Estimates, from a fitted model

For each compound: ML-estimated linear expansion coefficient [10⁻⁶/K]; ML-estimated Young's modulus [gigapascals]; ML-estimated formation energy [eV/atom]
Nb₂O₁₁PbRu₂: 6.5 156 -1.90
Hg2PdF4: 24.9 39.0 -1.39
GaMo: 9.0 239 -0.18
Al1.044Ni0.8859Ag0.0181Pt0.048 (Pm-3m): 13.4 186 -0.63
GeHf₇: 7.6 159 -0.32
HfO₄Zn₂: 7.6 168 -2.68
YbAgTe2: 16.0 50 -0.98
Co0.45Ni0.55O (Fm-3m): 10.8 203 -1.29
GdNbWO6: 6.4 175 -2.92
AgH: 25.3 52 0.19
MgPbS₆TiZr: 13.3 70 -1.41
Dy3SnRu: 11.0 93 -0.65
YBrO (P4/nmm): 17.6 67 -3.31
AlSe: 10.2 45.1 -0.98
Ti0.2Zr1.8Ni: 12.6 79 -0.37
MgSnF6: 25.6 60 -3.20
Tm0.97Y0.03Cu2.2Ge2 (I4/mmm): 14.5 131 -0.49
Ti₀.₉Nb₀.₁: 9.9 99 -0.02
NaLu(TeO4)2: 11.1 125 -1.90
ZnS0.9Te0.1 (F-43m): 7.2 85 -1.00
Co5P2: 12.4 208 -0.45
Pb₀.₇₇Cd₀.₂₃Te: 20.5 55 -0.37
Br₂Gd₄O₁₁: 17.3 98 -2.21
AlDyO₆Sr₃: 11.1 161 -3.42
Co₂O₅Ti: 10.1 224 -2.05
Ge3SnSe8: 10.7 30.9 -0.36
KGaSi2O6: 9.6 120 -2.84
O₆Ti₂Zr (C2/m): 5.9 212 -3.44
Al3Sc0.87Hf0.13: 15.4 163 -0.47
CuSe₀.₂S₀.₈O₄ (Pnma): 11.8 84 -1.24
Ag3SeI: 21.6 32.6 -0.19
RbF₀.₄₆Cl₀.₅₄: 35.2 25.6 -2.52